ML estimates for possibly hypothetical materials:

Compound	Space group	Case	Theory	Remark	Result
Ge38As17Te24S21 glass	-	-	ML-r²SCAN with HSE06's shift	a learned potential made the glass; this method failed a lab check	predicted Tauc band gap 0.66 eV
RbNa2BO3	Pmmn	substitutional N on the O site	ML-HSE06 hybrid DFT	further charges may be stable	ε(0/1-) − E_v 3.18 eV
indium phosphide (110) [F-43m] on zirconium silicate (100) [I41/amd]	-	-	ML-r²SCAN+rVV10	this method failed a lab check	work of separation 0.82 J/m²
Zr0.73Hf0.27O1.581N0.279 glass	-	-	ML-r2SCAN meta-GGA	a learned potential made the glass	static relative permittivity 24.8
TlAuI2Br2	P21/c	-	ML-r²SCAN+rVV10	-	hole effective mass 1.42 m_0
IrPt2Ge4	C2/m	(001) surface	ML-r2SCAN meta-GGA	-	DFT-r2SCAN adsorption energy of atomic fluorine -0.74 eV
amorphous Al71Cu21Hf8 oxide	-	-	ML-r²SCAN+rVV10	a learned potential made the glass	mass density 4.32 g/cm³
silica–largely disordered Ta3La interface	-	-	ML-r2SCAN meta-GGA	a learned potential made the glass; this method failed a lab check	effective workfunction Φ_eff 3.18 eV
ScAuO3	P21/m	(10-1) surface	ML-RPBE	-	RPBE adsorption energy of CO -0.61 eV
ZrAu4C4	C2/m	-	ML-r²SCAN, quasi-harmonic to first order	-	α_V/3 at 300 K (r2SCAN) 9.9 ppm/°C
pentamagnesium digallide/AlGaSb2(110)	-	-	ML-r2SCAN meta-GGA	-	interfacial energy per unit area (γ_int) 0.38 J/m²
Be2CdSn2As2P4	R-3m	-	ML-DD-RSH-CAM with spin-orbit coupling	-	predicted band-gap energy 0.32 eV
Cs2Ag2NpTe4	C2/m	(100) surface	ML-r²SCAN+rVV10	-	E_surf 0.38 J/m²
barium metasilicate (001) [P212121]/germanium(111) [Fd-3m] heterojunction	-	-	ML-r²SCAN+rVV10 with HSE06 band edges	-	VBM of BaSiO3 relative to Ge -4.00 eV
TiTa3V8B8C4	Cmmm	-	ML-DFT (PBEsol)	-	formation energy -0.81 eV per atom
Cu2HgSiTe3Se	Cm	Pd on Cu's site	ML-r²SCAN+rVV10 with HSE06 band edges	further charges may be stable	ε(1+/0) − E_v 0.28 eV
Co3AlO6	Cmc21	(130) surface, from the bulk band edges	ML-r2SCAN meta-GGA	-	IP 6.55 eV
NdRu2B2	Fddd	(111) surface	ML-r2SCAN meta-GGA	-	E_surf 1.80 J/m²
MgSnO	P21/c	-	ML-r2SCAN meta-GGA	-	bulk modulus B 65 GPa
YSiTe3	P-31m	-	ML-r²SCAN+rVV10	-	effective mass of electrons 0.48 m_0
I-43d Cu15Si4(100) on Pnma Tl2BeF4(001)	-	-	ML-r²SCAN+rVV10 with HSE06 band edges	this method failed a lab check	n-type Schottky barrier 2.03 eV
amorphous AlPO4 on monolayer WS2	-	-	ML-r²SCAN with hybrid band edges	a learned potential made the glass; this method failed a lab check	ΔE_c (AlPO4 minus WS2) 2.46 eV
Bi2Te2S	Pnma	interstitial Te, in the growth that favours it most	ML-r²SCAN+rVV10 with HSE06 band edges	further charges may be stable	formation energy (E_F = E_g/2) 1.35 eV
NaFe4W5O20	P-1	-	ML-r²SCAN+U	-	effective mass of electrons 12.0 m_0
K3Y(BO3)2	Pnnm	-	ML-r2SCAN meta-GGA	-	predicted band-gap energy 3.93 eV
ScRhIn	F-43m	-	ML-r2SCAN meta-GGA	without LO-TO splitting	highest optical phonon frequency at Γ 206 cm⁻¹
CaC2O4·H2O	P21/c	(210) surface	ML-r2SCAN meta-GGA	-	IP 6.71 eV
ScInTe3	Fddd	(131) surface	ML-r²SCAN+D4	-	vacuum work function 5.01 eV
Zn15Co3Ni2O20	I-4m2	-	ML-B3LYP	-	electronic dielectric constant 4.13
amorphous Zr40Ta24Hf19Cr17 oxide	-	-	ML-r²SCAN+rVV10	a learned potential made the glass	formation energy per atom (E_form) -3.28 eV per atom
Bi(0001) on HfSi(210) (FeB structure)	-	-	ML-r²SCAN+rVV10	this method failed a lab check	work of separation 0.90 J/m²
GdCoSi	Pnma	(012) surface	ML-r2SCAN meta-GGA	-	vacuum work function 3.30 eV